Task: estimate the ML-r2SCAN+rVV10 shifted to the HSE06 gap result for trigonal MgRu2I6 (P-31m).
Answer: direct-transition absorption coefficient α(589 nm) 0.1 per μm

Q: What does ML-r2SCAN give for CaGa2Al2 (P4/nmm)?
A: The interband part of Im ε(ω) at a photon energy of 1 eV is 19.8.

Task: estimate the ML-r2SCAN+U result for BaCaCrF7 (P21/c).
Answer: estimated min. direct gap 4.20 eV

Task: estimate the ML-r2SCAN result for orthorhombic Hf3AlO (Imma).
Answer: width of the hyperbolic frequency range 0.000 eV